# Learned estimates of DFT results for materials that may not exist

Compound  Functional  Remark  Effective workfunction Φ$_{eff}$ [eV]
HfNi–a-HfO$_{2}$ interface, interfacial oxygen 4.5 nm⁻²  ML-r²SCAN  a learned potential made the glass; this method failed a lab check  3.70
crystalline Nb$_{3}$HfSi$_{4}$–a-Al$_{2}$O$_{3}$ interface  ML-r²SCAN  a learned potential made the glass; this method failed a lab check  4.01
crystalline PdMg–a-HfSiO$_{4}$ interface  ML-r²SCAN  a learned potential made the glass; this method failed a lab check  4.14
largely disordered PdNi–a-HfSiO$_{4}$ interface  ML-r²SCAN  a learned potential made the glass; this method failed a lab check  4.98
MoTi on amorphous HfSiO4  ML-r²SCAN  a learned potential made the glass; this method failed a lab check  4.02
crystalline Ta$_{3}$Pb–a-SiO$_{2}$ interface  ML-r²SCAN  a learned potential made the glass; this method failed a lab check  4.10
crystalline HfTaN$_{2}$–a-Al$_{2}$O$_{3}$ interface, interfacial oxygen 4.5 nm⁻²  ML-r²SCAN  a learned potential made the glass; this method failed a lab check  4.50
Sr$_{3}$Ir–a-HfO$_{2}$ interface, interfacial oxygen 4.5 nm⁻²  ML-r²SCAN  a learned potential made the glass; this method failed a lab check  3.35
Mn$_{3}$Al–a-HfSiO$_{4}$ interface  ML-r²SCAN  a learned potential made the glass; this method failed a lab check  4.11
crystalline NbTiN$_{2}$–a-SiO$_{2}$ interface  ML-r²SCAN  a learned potential made the glass; this method failed a lab check  3.53
MoY–a-HfO$_{2}$ interface  ML-r²SCAN  a learned potential made the glass; this method failed a lab check  3.29
ZnV on amorphous Al2O3  ML-r²SCAN  a learned potential made the glass; this method failed a lab check  3.89